Predictions of a model fitted to DFT for known or invented materials (not calculations):

Formula  Symmetry  System  Method  Remark  Result
Li2TiN2  C2/m  (310) surface, from the bulk band edges  ML-HSE  -  IP 4.30 eV
Al  P63/mmc  dilute Cu solute  ML-r²SCAN  -  enthalpy of solution from the pure element -0.01 eV
a-Hf0.43Al0.4Si0.17O1.24N0.37  -  -  ML-r2SCAN+rVV10  a learned potential made the glass  elastic modulus 153 GPa
amorphous Si38Zr27B22Ca13 oxynitride with 24% N  -  -  ML-r2SCAN+rVV10  a learned potential made the glass  density 3.38 g/cm³
Y2Se3  Fddd  Mn on Y's site  ML-r2SCAN+rVV10 with HSE06 band edges  further charges may be stable  (1-/0) defect level above the top of the valence band 0.88 eV
a-In17As29B12Te42 (at.%)  -  -  ML-r²SCAN  a learned potential made the glass  ε(0) 20.5
intermetallic TiAl7  P4/mmm, #123  -  ML-r²SCAN  -  ρ(300 K) 16.3 uOhm cm
intermetallic La3Mg2Al7Ni2  P4mm, #99  -  ML-r²SCAN  -  estimated energy band gap 0.00 eV
a-Si0.46Hf0.42Ge0.12O1.53N0.31  -  -  ML-r2SCAN+rVV10  a learned potential made the glass  elastic modulus 108 GPa
BiAlMn6O16 (bismuth aluminum manganese oxide)  Cm, #8  -  ML-r²SCAN  -  K_0 131 GPa
CaWO4  I41/a  neutral O vacancy, O-rich  ML-r²SCAN  -  defect formation energy 5.69 eV
a-La2O3-Al2O3 (molar ratio 59:41)  -  -  ML-r2SCAN with HSE06's shift  a learned potential made the glass; this method failed a lab check  estimated optical band gap (Tauc) 5.47 eV
ScB12 (100) [Fm-3m]/BeTe (110) [F-43m] interface  -  -  ML-r2SCAN+rVV10 with HSE06 band edges  this method failed a lab check  n-type SBH 1.47 eV
BaSi4N6O24  P-1, #2  temperature: 300  ML-r²SCAN  -  mean κ_lat at 300 K with no phonon–isotope scattering (r2SCAN phonon BTE) 1.29 W m-1 K-1
amorphous Al80Hf16As4 alloy (at.%)  -  -  ML-r2SCAN+rVV10  a learned potential made the glass  density 5.53 g/cm³
amorphous B33Y29Al20Si18 oxynitride with 52% N  -  -  ML-r2SCAN+rVV10  a learned potential made the glass  elastic modulus 122 GPa
CsNa7CrTeS2  I-4m2, #119  -  ML-r²SCAN  -  ρ(300 K) 44.2 uOhm cm
ZrZn2 on SiGe(110)  -  -  ML-r2SCAN with HSE06 band edges  this method failed a lab check  n-type SBH 0.53 eV
amorphous Sb52Sn25Ga23 oxide  -  -  ML-r2SCAN+rVV10  a learned potential made the glass  formation energy per atom -1.66 eV per atom
Zn3SiGe2F18  R-3, #148  -  ML-r2SCAN, quasi-harmonic to first order  -  α_V/3 at 300 K (r2SCAN) 19.8 10⁻⁶/K
IrGe (011) [Pnma] on top of TaO2 (100) [P4_2/mnm]  -  -  ML-r2SCAN+rVV10  this method failed a lab check  work per unit area to separate the interface into two free surfaces 1.13 J m-2
Y2Ga2O3 (yttrium gallium oxide)  P-6m2, #187  pair of O_Y and Y_O antisite defects, charge: 0  ML-r2SCAN+rVV10  -  site-exchange energy for two neighboring atoms 7.64 eV
TiTaO4 (titanium tantalum oxide)  Pmc2_1, #26  (120) face  ML-r²SCAN  -  H2O adsorption energy (r2SCAN) -1.16 eV
TiWSiO4(AsO4)2  P-1, #2  -  ML-r2SCAN+U+rVV10  -  K_0 48.7 GPa
scheelite-type lanthanum arsenate  -  -  ML-r²SCAN  -  m_e* 1.18 mₑ
amorphous Hf63Si37 oxynitride with 50% N  -  -  ML-r2SCAN with HSE06's shift  a learned potential made the glass; this method failed a lab check  estimated optical band gap (Tauc) 3.67 eV
a-Al2O3–ZrO2–HfO2 (43.9 mol% Al2O3, 38.8 mol% ZrO2, 17.3 mol% HfO2)  -  -  ML-r²SCAN  a learned potential made the glass  ε(0) 13.9
B2P2O7F2  C2/m, #12  -  ML-HSE  -  high-frequency dielectric constant 2.25
Ba5PIn2  Pbam  -  ML-r²SCAN  -  plasma frequency 1.33 eV
Ti3C2Cl2–1L WSSe (S side down) interface  -  -  ML-r2SCAN+rVV10 with HSE06 band edges  this method failed a lab check  n-type SBH 0.62 eV
Zn2AlSbTe2  Cc  (010) surface  ML-r2SCAN+rVV10  -  surface energy σ 0.52 J m-2
Sr2InTaS6 (strontium indium tantalum sulfide)  P3_121, #152  -  ML-r2SCAN+rVV10  -  m_e* 0.64 mₑ